Predictions of a model fitted to DFT for known or invented materials (not first-principles results):

RbAgHfS3 [P21/m, monoclinic]; ML-HSE06+D3; magnetic moment 0.000 μB per atom
Ca4La2Ge2SN [I4/mmm, tetragonal]; ML-r2SCAN+rVV10; magnetic moment 0.024 μB per atom
Sr2MgGa2N4 [C2/m]; ML-r2SCAN; magnetic moment 0.000 μB per atom
Ta3Ca2Ir [P4/mmm, tetragonal]; ML-r2SCAN; magnetic moment 0.001 μB per atom
Pu3AlGa2N6O24 [Fmm2, orthorhombic]; ML-r2SCAN+U; magnetic moment 0.239 μB per atom
Zr3NbN4 [Cmmm, orthorhombic]; ML-r2SCAN; magnetic moment 0.000 μB per atom
CuAl4As5 [Fmm2, orthorhombic]; ML-r2SCAN; magnetic moment 0.000 μB per atom
ZrMnNbS6 [P21/m, monoclinic]; ML-r2SCAN+rVV10; magnetic moment 0.004 μB per atom
RbMgPO4 [Pnma]; ML-r2SCAN; magnetic moment 0.000 μB per atom
Co7Mn4O15 [I4/mmm, tetragonal]; ML-r2SCAN+U; magnetic moment 0.182 μB per atom
Pd5Pt2 [C2/m, monoclinic]; ML-r2SCAN+rVV10; magnetic moment 0.398 μB per atom
Zr4CuC2S [P-6m2, hexagonal]; ML-r2SCAN; magnetic moment 0.001 μB per atom